Approximate values from a learned model for known or invented materials (not first-principles results)

With ML-r²SCAN with HSE06's shift, we obtain for melt-quenched amorphous Zr21.8Lu8Hf4.9O65.3 (remark: a learned potential made the glass; this method failed a lab check) an estimated optical band gap E_g from the Tauc plot of 5.17 eV.
Calculations on YNi3Rh2 [Cmmm] with ML-r2SCAN yield a K_0 of 176 GPa.